Learned estimates of DFT results for materials that may not exist (not first-principles results):

Compound, Space group, Theory, Bulk modulus B_0 [GPa]
tetragonal Ta₄CuSn, P4/mbm, ML-DFT (r2SCAN), 191
tetragonal Sr₂SiB₂O₇, P4̄2₁m, ML-DFT (r2SCAN), 142
orthorhombic Hg₃(ScO₃)₂, Pnnm, ML-r2SCAN+U, 85
cubic InHfBi₂, Fd3̄m, ML-DFT (r2SCAN), 63
Rb2Na3Ir3Se11S3, P3m1, ML-r2SCAN+rVV10, 32.3
tetragonal NaAu₄In₂, I4/mmm, ML-DFT (PBEsol), 87
hexagonal Y₃Ir₂PtIn₃, P6̄2m, ML-DFT (r2SCAN), 117
YPtGe3, I4mm, ML-DFT (r2SCAN), 107
orthorhombic FeTi₃PaO₁₀, Fdd2, ML-r2SCAN+U, 197
triclinic TiSn₃F₁₂, P1̄, ML-DFT (r2SCAN), 12.9
Ti2NbZn2, P-1, ML-DFT (r2SCAN), 123
monoclinic YSeS, P2₁/c, ML-DFT (r2SCAN), 79